Machine-learning estimates, not calculations

| formula | theory | remark | work of separation [J m⁻²] |
|---|---|---|---|
| cubic hafnium nitride (100) grown on hexagonal lead iodide (0001) | estimated r²SCAN+rVV10 | this method failed a lab check: work of separation | 0.56 |
| hexagonal aluminum diboride (10-12) grown on orthorhombic sodium tetrafluoroaluminate (010) | estimated r²SCAN+rVV10 | this method failed a lab check: work of separation | 0.44 |
| CrB-type nickel monoboride (110) grown on cubic cobalt aluminide (100) | estimated r²SCAN+rVV10 | - | 4.98 |
| iron (110)/hafnium disilicide (101) interface | estimated r²SCAN+rVV10 | this method has passed no lab check, and failed one on pairs that react | 4.37 |
| C2/m CuAl(001) on Fm-3m CaS(100) | estimated r²SCAN+rVV10 | this method failed a lab check: work of separation | 0.94 |
| PbFCl-type barium hydride chloride (001) grown on defect chalcopyrite zinc aluminum telluride (100) | estimated r²SCAN+rVV10 | - | 0.16 |
| Ni(111) on ZrSi2(001) (C49 structure) | estimated r²SCAN+rVV10 | this method has passed no lab check, and failed one on pairs that react | 3.97 |
| Fm-3m Au(110) on P21/c PrCuS2(001) | estimated r²SCAN+rVV10 | this method failed a lab check: work of separation | 1.13 |
| rhodium (111)/molybdenum mononitride (0001) interface | estimated r²SCAN+rVV10 | this method has passed no lab check, and failed one on pairs that react | 3.53 |
| tetragonal rubidium tetrafluoroaluminate (001) grown on rhombohedral barium hexafluorotitanate (10-10) | estimated r²SCAN+rVV10 | - | 0.11 |
| cubic TaIr$_{3}$ (111) grown on fluorite thorium dioxide (111) | estimated r²SCAN+rVV10 | this method failed a lab check: work of separation | 1.49 |
| orthorhombic Pd$_{3}$Te$_{2}$ (010) grown on L10 NbIr (110) | estimated r²SCAN+rVV10 | - | 3.23 |
| TiAl(101) on MgO(110) (rock salt structure) | estimated r²SCAN+rVV10 | this method failed a lab check: a work of adhesion's change between two substrates | 1.92 |
| cubic vanadium dihydride (111) grown on monoclinic Ga$_{4}$GeO$_{8}$ (20-1) | estimated r²SCAN+rVV10 | this method failed a lab check: work of separation | 1.03 |
| tetragonal molybdenum disilicide (110) grown on cubic titanium carbide (100) | estimated r²SCAN+rVV10 | - | 2.66 |
| P63/mmc Ru2B3(10-10) on Pnnm OsSb2(010) | estimated r²SCAN+rVV10 | this method failed a lab check: work of separation | 2.49 |